Estimates, from a fitted model

For each compound: ML-estimated energy gap [electronvolts]; ML-estimated volume per atom [Å³]; ML-estimated optical dielectric constant; ML-estimated Debye characteristic temperature [K]
Cs2MnTe1.7Se0.3 2.52 42.1 4.30 120
Sb3Ga7As4 0.78 25.0 12.9 303
NaO4VZn 3.05 13.36 3.36 397
Ba2Ti5PdO9F8 2.59 12.85 3.79 392
Cs2SmP2S7 3.01 28.7 4.27 182
Co0.43Ni0.57SeO3 3.60 12.03 4.00 401
NaGaSi3Se8 2.83 25.7 5.5 207
Pna21 K2ZnCl3.88F0.12 6.10 28.0 2.48 198
Rb4Ge(ZrSe3)4 1.31 29.5 6.2 181
Cu2SbFO4 2.55 11.71 3.94 406
Ge0.91Pb0.09S0.81 1.46 22.4 11.5 240
YCuSO 2.99 15.36 6.1 351
CdCu2GeSe3.9S0.1 1.27 22.9 8.9 235
Ba0.12Sr1.88ZnWO6 3.65 12.61 4.24 365
F-43m Sc0.5Al0.5Mo4S8 0.56 18.02 10.9 384
P21/m Zr0.1Ti0.9S3 1.08 18.54 9.4 330